formula  space group  functional  vacuum work function [eV]
Pt₃Ag₂B(101) surface  Cmcm, orthorhombic  ML-DFT (LDA)  5.38
ThBiS(111) surface  P4/nmm, tetragonal  ML-r2SCAN+rVV10  3.26